# Approximate values from a learned model for real and hypothetical materials (not calculations)

We ran ML-r2SCAN+rVV10 on the (110) facet of Cs$_{2}$RbH$_{2}$I in P4/mmm and found that its ionization energy is 3.94 eV.